Sr4SiAs4 [P42/nmc] was studied in ML-r²SCAN+rVV10, where its universal anisotropy index equals 0.20.
Within ML-r²SCAN, AsZn [Imm2, #44] is found to have a universal anisotropy index of 0.7.
Within ML-r²SCAN, ZnCo$_{3}$B$_{2}$ [P6/mmm, #191] is found to have a universal anisotropy index of 0.28.
BaLaGaTe$_{2}$S [Cmcm, #63] was studied in ML-r²SCAN+rVV10, where its universal anisotropy index equals 0.6.
Within ML-r²SCAN, SrLa$_{3}$Zr$_{3}$Pt$_{2}$ [C2/m, #12] is found to have a universal anisotropy index of 0.6.
Within ML-r²SCAN+U, CoThVO$_{6}$ [P-31c, #163] is found to have a universal anisotropy index of 0.7.
La$_{3}$Co$_{2}$Au$_{2}$ [P-4m2, #115] was studied in ML-r²SCAN, where its universal anisotropy index equals 0.5.
Within ML-r²SCAN, Sc$_{2}$FeAg [P4/mmm, #123] is found to have a universal anisotropy index of 0.7.
SrCrO$_{2}$ [P2/c, #13] was studied in ML-r²SCAN+U, where its universal anisotropy index equals 0.9.
Within ML-r²SCAN, MoCrB [Pnma, #62] is found to have a universal anisotropy index of 0.15.
LaRhSb$_{2}$ [P4/nmm, #129] was studied in ML-r²SCAN+rVV10, where its universal anisotropy index equals 0.18.
Within ML-r²SCAN, Y$_{3}$Pd$_{5}$Al [Pmn2$_{1}$, #31] is found to have a universal anisotropy index of 0.5.
Within ML-r²SCAN+U+rVV10, C2H9Br2NMgO4 [P21] is found to have a universal anisotropy index of 0.9.
Within ML-r²SCAN, Tb$_{3}$Al$_{9}$Cu$_{2}$Bi$_{3}$Pt$_{3}$ [Immm, #71] is found to have a universal anisotropy index of 0.25.
Hf$_{2}$Zr$_{2}$N$_{2}$O$_{5}$ [P2$_{1}$/c, #14] was studied in ML-r²SCAN, where its universal anisotropy index equals 0.4.
Zr$_{5}$C$_{4}$ [Pmma, #51] was studied in ML-r²SCAN, where its universal anisotropy index equals 0.05.
Hf$_{5}$Al$_{3}$ [P4/mmm, #123] was studied in ML-r²SCAN, where its universal anisotropy index equals 2.0.
Within ML-r²SCAN, Ti3Ni4Al2 [C2/m] is found to have a universal anisotropy index of 2.1.
Within ML-r²SCAN+rVV10, Sr$_{7}$SnBi$_{10}$ [Pmmn, #59] is found to have a universal anisotropy index of 0.6.
La$_{2}$YSn$_{2}$ [P4/mbm, #127] was studied in ML-r²SCAN, where its universal anisotropy index equals 0.3.
SmRu$_{2}$Si$_{2}$ [P4/nmm, #129] was studied in ML-r²SCAN, where its universal anisotropy index equals 0.15.
Sn2(PO4)N [Ama2] was studied in ML-r²SCAN, where its universal anisotropy index equals 1.0.
CuSbAs$_{2}$ [I-42d, #122] was studied in ML-r²SCAN+rVV10, where its universal anisotropy index equals 0.6.
Within ML-r²SCAN, YZr$_{2}$Ca [Cmcm, #63] is found to have a universal anisotropy index of 0.6.
Within ML-r²SCAN, Co$_{2}$NbNi [C2/m, #12] is found to have a universal anisotropy index of 0.5.
PdSiTe4 [C2/m] was studied in ML-r²SCAN, where its universal anisotropy index equals 2.3.
FeSn$_{4}$As$_{6}$Se$_{4}$ [R-3m, #166] was studied in ML-r²SCAN, where its universal anisotropy index equals 1.2.
Within ML-r²SCAN, TaLaIr2 [Ama2] is found to have a universal anisotropy index of 0.8.
Ba$_{2}$YAg$_{2}$ [P4/mbm, #127] was studied in ML-r²SCAN, where its universal anisotropy index equals 0.5.
NaOsO$_{4}$ [I4$_{1}$/a, #88] was studied in ML-r²SCAN, where its universal anisotropy index equals 0.4.
MgSeO$_{4}$ [P2$_{1}$/c, #14] was studied in ML-r²SCAN, where its universal anisotropy index equals 0.5.
Co$_{8}$Ge [I4/mmm, #139] was studied in ML-r²SCAN, where its universal anisotropy index equals 1.9.